Surrogate-model predictions

{"formula": "Fd-3m Si(100) on R-3m NaRhO2(10-14)", "xc": "estimated r2SCAN+rVV10", "separation work [J/m2]": 2.28}